Neither calculated nor measured, every value below is a machine-learned model's estimate of what the named method would find. Some random noise has been added.

With surrogate HSE06, the association energy for neutral defects (energy cost of separating the pair) for vanadium in an interstitial position neighboring arsenic incorporated on the germanium sublattice in zincblende SiGe (an ordered alloy) is about 0.55 eV.
For reference, the surrogate r2SCAN+rVV10 impurity-modified work of separation for Pd (001) on Al2O3 (11-20) (corundum type) with 8.4e14 S atoms per square centimetre between them (remark: this method failed a lab check: a work of adhesion's change between two substrates) is about 0.76 J m-2.
[surrogate HSE06] The complex binding energy for neutral pair from neutral constituents (positive means attraction) for a substitutional Ag impurity complexed with vanadium in an interstitial position in Si-I is about 2.1 eV.
We consider the S–Se complex (S_{i}–Se_{O}) in cubic scandium sesquioxide, for which the surrogate HSE06 complex binding energy (positive = bound) for neutral pair from neutral constituents is 0.3 eV.
What does surrogate r²SCAN give for the relaxed work of separation (cost per unit area of detaching the film, with the impurity on the more favourable face) of Pd (111) on tungsten carbide-type MoC (10-10) with 7.3e14 atoms/cm² of C between them (remark: not checked against measurements)? 2.9 J m-2.
